In place of calculations or measurements, all entries below give a machine-learned model's estimate of what the named method would yield. Some random noise has been added.

Using surrogate r2SCAN+rVV10, we find that the relaxed film-substrate work of separation for the interface between Ag(111) and B-ended HfB2(0001) (aluminium diboride structure) containing an amount of H equivalent to 0.56 ML (remark: this method has passed no lab check, and failed one on pairs that react) is 1.5 J/m².
With surrogate r2SCAN+rVV10, the separation energy per unit area (after relaxation, impurity kept on the side that minimizes the energy) for FeSi-type RhSi(110) covered first with C at a coverage of 1.12 ML and then with Pb(001) (remark: this method has passed no lab check, and failed one on pairs that react) is about 1.0 J/m².
Here the relaxed film-substrate work of separation for a layer of Zn(0001) on a substrate of C-ended WC(0001) (tungsten carbide structure) with 9.8 O atoms per square nanometre sandwiched between them (remark: this method has passed no lab check, and failed one on pairs that react) is given by surrogate r2SCAN+rVV10 as 1.9 J/m2.
Applied to an overlayer of Ir(001) on Co2Si-type Ni2Si(210) with F at a coverage of 0.62 ML at the buried interface (remark: this method has passed no lab check, and failed one on pairs that react), surrogate r2SCAN+rVV10 gives the relaxed work of separation (cost per unit area of detaching the film, with the impurity on the more favourable face) as about 1.3 J/m².
At the surrogate r2SCAN+rVV10 level, the work of adhesion (energy per area to part the interface into relaxed surfaces, leaving the impurity where the energy is lower) for the Ag(001)-on-Ta-ended TaN(0001) (ε-TaN structure) interface carrying a sheet density of 7.7e14 C atoms per cm² (remark: this method has passed no lab check, and failed one on pairs that react) is about 2.3 J/m².
Result for an interface holding Ti at a coverage of 1 ML between Ga(010) and TaB(111) (CrB structure) (remark: not checked against measurements), surrogate r2SCAN level, interfacial work of separation (both surfaces relaxed, impurity retained by the one that binds it more strongly): about 3.81 J/m².
For Bi(0001) bonded to NiSi(111) (MnP structure) with 7.9e14 C atoms per square centimetre in between (remark: not checked against measurements), surrogate r2SCAN gives the separation energy per unit area (after relaxation, impurity kept on the side that minimizes the energy) as 0.31 J/m2.
If you need the relaxed work of separation for tugarinovite-type MoO2(100) covered first with Al at an areal density of 13.4 nm^-2 and then with Ru(0001) (remark: not checked against measurements), surrogate r2SCAN gives about 2.1 J/m2.
For the interface between Cu(001) and fluorite-type CaF2(111) containing 9.2e14 atoms/cm² of Ti (remark: this method failed a lab check: a work of adhesion's change between two substrates), the work of adhesion (energy per area to part the interface into relaxed surfaces, leaving the impurity where the energy is lower) expected from surrogate r2SCAN+rVV10 is 1.4 J/m².
The surrogate r2SCAN prediction for the separation energy per unit area (after relaxation, impurity kept on the side that minimizes the energy) of a film of CuZn(110) on Ni2B(101) (CuAl2 structure) with an amount of O equivalent to 1/4 ML at the interface (remark: not checked against measurements) is 2.1 J/m².
The surrogate r2SCAN+rVV10 prediction for the interfacial work of separation (both surfaces relaxed, impurity retained by the one that binds it more strongly) of the Fe(110)/NiGe(210) (MnP structure) interface after the addition of 9.0 atoms of H per square nanometre (remark: this method has passed no lab check, and failed one on pairs that react) is 2.1 J/m².
Checked the surrogate r2SCAN+rVV10 work of separation (relaxed, with the impurity staying on whichever surface gives the lower energy) for the Cd(0001)/Mo-ended SrMoO3(001) (cubic perovskite structure) interface with 2.1 atoms of F per square nanometre (remark: this method has passed no lab check, and failed one on pairs that react) and got 0.93 J/m2.
